Output of a DFT surrogate for materials that may not exist (not simulated directly):

## amorphous aluminum tantalum silicon oxide (Al$_{0.49}$Ta$_{0.42}$Si$_{0.09}$O$_{1.965}$)
an ML model of a learned potential results
specific mass: 4.98 g/cc

## amorphous Si71Ti25Sc4 oxide
an ML model of a learned potential results
specific mass: 2.49 g/cc

## amorphous Si49La37Al14 oxynitride with 21% N
an ML model of a learned potential results
specific mass: 4.30 g/cc

## a-Te-Ga-Sb-Si (21 at.% Ga, 16 at.% Sb and 7 at.% Si, balance Te)
an ML model of a learned potential results
specific mass: 5.21 g/cc

## a-Ga-Ge-Se-Te (29 at.% Ge, 24 at.% Se and 15 at.% Te, balance Ga)
an ML model of a learned potential results
specific mass: 4.87 g/cc

## amorphous Ca68Si32 oxynitride with 24% N
an ML model of a learned potential results
specific mass: 3.30 g/cc

## amorphous Si88Mg9La3 oxide
an ML model of a learned potential results
specific mass: 2.35 g/cc

## amorphous Si79Al13Ti8 oxide
an ML model of a learned potential results
specific mass: 2.24 g/cc

## amorphous silicon strontium oxide (Si$_{0.84}$Sr$_{0.16}$O$_{1.84}$)
an ML model of a learned potential results
specific mass: 2.58 g/cc

## a-Se-Te-Ge-Si (21 at.% Te, 20 at.% Ge and 15 at.% Si, balance Se)
an ML model of a learned potential results
specific mass: 4.08 g/cc

## a-As-Se-Sb (38 at.% Se and 19 at.% Sb, balance As)
an ML model of a learned potential results
specific mass: 4.78 g/cc

## amorphous silicon scandium aluminum titanium oxide (Si$_{0.38}$Sc$_{0.3}$Al$_{0.21}$Ti$_{0.11}$O$_{1.745}$)
an ML model of a learned potential results
specific mass: 2.90 g/cc